Values estimated by a neural network:

According to ML-DFT (r2SCAN), MnBi3N (space group Pm-3m) has a product of electrical resistivity ρ and carrier mean free path λ of 17.3 ×10⁻¹⁶ Ω m².
According to ML-DFT (r2SCAN), Y3Cu15Si5Rh (space group C2) has a product of electrical resistivity ρ and carrier mean free path λ of 20.4 ×10⁻¹⁶ Ω m².
At the ML-DFT (r2SCAN) level, YLaPd₄In₂ (space group R3̄m) shows a product of electrical resistivity ρ and carrier mean free path λ of 12.6 ×10⁻¹⁶ Ω m².
At the ML-DFT (r2SCAN) level, Hf2SeS2 (space group C2/c) shows a product of electrical resistivity ρ and carrier mean free path λ of 18.8 ×10⁻¹⁶ Ω m².